# Surrogate-model predictions for materials that may not exist (not calculations)

ML-DFT (r2SCAN) gives Al3Pd4Ga7 (C2/m) an interband imaginary permittivity ε″ at 5 eV of 6.23.
ML-DFT (r2SCAN) predicts that Sc<sub>2</sub>Ga<sub>11</sub>Fe<sub>2</sub>Cu<sub>7</sub> intermetallic (Cmmm) has a formation energy E<sub>f</sub> calculated with spin–orbit coupling (SOC) of -0.21 eV/atom.
ML-DFT (r2SCAN) predicts that Au6InGa (C2/m) has a formation energy E<sub>f</sub> calculated with spin–orbit coupling (SOC) of -0.09 eV/atom.
ML-DFT (r2SCAN) gives CaDyTlCd intermetallic (Cm) an optical absorption per unit volume of a small spherical particle in water between 700 and 1350 nm of 5.90 μm²/μm³.
ML-r2SCAN+rVV10 predicts that Mg<sub>2</sub>Ga<sub>2</sub>PN<sub>5</sub> (Imm2) has an estimated minimum direct energy gap of 2.47 eV.
ML-DFT (r2SCAN) predicts that MnIrIn12 (Amm2) has a stiffness coefficient c<sub>33</sub> of 84 GPa.
ML-r2SCAN+rVV10 with HSE06 band edges predicts that a S<sub>Ge</sub> center in BaMnGeS<sub>4</sub> (Fdd2) (in the growth regime where the defect forms most readily) (remark: further charges may be stable) has a formation energy at the VBM for charge state +2 of 0.46 eV.
ML-DFT (r2SCAN) gives RaSrZn2 (R-3m) a phonon free energy at 50 K of 12.3 meV per atom.
ML-DFT (r2SCAN) predicts that LiIn<sub>3</sub> intermetallic (P4/mmm) has a R(633 nm) of 87.4 %.
ML-r2SCAN+rVV10 shifted to the HSE06 gap gives calcium aluminum sulfide (Ca<sub>2</sub>Al<sub>2</sub>S<sub>5</sub>) (P-3m1) a direct-transition absorption onset at α = 1 × 10⁴ cm⁻¹ of 3.51 eV.
ML-DFT (r2SCAN) gives Li<sub>4</sub>Mg<sub>4</sub>Pt<sub>2</sub>Au<sub>2</sub>In<sub>3</sub>Al (Cmm2) a net spin moment of 0.000 Bohr magnetons per atom.
ML-DFT (r2SCAN) gives BaY4Al5 (P4/mmm) a cohesive energy (E<sub>coh</sub>) of 4.01 eV/atom.
ML-DFT (r2SCAN) predicts that scandium tantalum copper carbide (Sc<sub>2</sub>Ta<sub>4</sub>Cu<sub>3</sub>C<sub>3</sub>) (C2/c) has a formation energy E<sub>f</sub> calculated with spin–orbit coupling (SOC) of -0.47 eV/atom.
ML-DFT (r2SCAN) gives Au<sub>7</sub>Pd<sub>3</sub> intermetallic (P-1) an interband imaginary permittivity ε″ at 1.5 eV of 17.4.
ML-DFT (r2SCAN) gives GeV<sub>2</sub>N (C2/m) a R(633 nm) of 57.1 %.
ML-DFT (r2SCAN) predicts that ScZr<sub>2</sub>Mg intermetallic (I4/mmm) has a R(550 nm) of 57.3 %.
ML-r2SCAN+rVV10 and r2SCAN gives Ge<sub>2</sub>SeS<sub>3</sub> (Pm) a maximum longitudinal piezoelectric coefficient d<sub>33</sub>* of 2.2 pC/N.
ML-DFT (r2SCAN) predicts that strontium bismuth fluoride (SrBi<sub>2</sub>F<sub>8</sub>) (C2/m) has an α<sub>h</sub> of 7.6.
ML-hybrid DFT (HSE06) predicts that SnClF (P4/nmm) has an estimated minimum vertical band gap in the presence of SOC of 3.83 eV.
ML-r2SCAN+rVV10 gives Hf<sub>7</sub>TiSn<sub>14</sub>Pt<sub>2</sub>O<sub>48</sub> (Cmmm) a valence-band separation E<sub>v1</sub> − E<sub>v2</sub> of 0.154 eV.
ML-hybrid DFT (HSE06) predicts that MoO3 (Pbcn) has a refractive index of 2.20.
ML-DFT (r2SCAN) gives Sc<sub>2</sub>Co<sub>2</sub>Cu<sub>2</sub>AgPd (P3m1) an optical absorption per unit volume of a small spherical particle in water between 400 and 700 nm of 17.3 μm²/μm³.
ML-r2SCAN+rVV10 with HSE06 band edges predicts that Pb (100) [Fm-3m] on an AgScO<sub>2</sub> (01-12) [R-3m] substrate (remark: this method failed a lab check) has a Schottky barrier Φ<sub>p</sub> of 2.38 eV.
ML-DFT (r2SCAN) gives Ac<sub>9</sub>V<sub>9</sub>Te<sub>8</sub>Se<sub>8</sub> (Pm) a phonon free energy at 600 K of -202 meV per atom.
ML-r2SCAN shifted to the HSE06 gap gives MgAlGaN<sub>2</sub>O<sub>2</sub> (P-1) a refractive index along the c axis at 589 nm of 1.96.
ML-DFT (r2SCAN) predicts that Zn<sub>4</sub>Ir<sub>2</sub>Pd<sub>2</sub>Pt intermetallic (C2/m) has an atomic volume of 14.0 A^3/atom.
ML-r2SCAN+U predicts that LaV(TiO<sub>4</sub>)<sub>2</sub> (P2<sub>1</sub>2<sub>1</sub>2) has a DOS-weighted average phonon frequency ω<sub>av</sub> of 375 cm^-1.
ML-hybrid DFT (HSE06) predicts that lithium nickel oxide (Li<sub>6</sub>Ni<sub>2</sub>O<sub>7</sub>) (P-1) has an estimated minimum direct energy gap of 2.27 eV.
ML-HSE06 with spin–orbit coupling predicts that Al0.4375Ga0.5625Sb/In0.375Ga0.625As on InP(001) has an estimated bandgap of the second layer of 0.583 eV.
ML-r2SCAN+rVV10 predicts that As<sub>3</sub>PS<sub>4</sub>F<sub>4</sub> (Pc) has an estimated minimum direct energy gap of 2.99 eV.
ML-r2SCAN+rVV10 gives P63/mmc MnAs(10-10) on I4/mmm Dy2O2Te(103) an interfacial dipole energy of 1.18 eV.
ML-DFT (r2SCAN) predicts that Al3VNi9Ru3 (P4/mmm) has a ρ<sub>0λ</sub> along the best axis of 14.3 ×10⁻¹⁶ Ω m².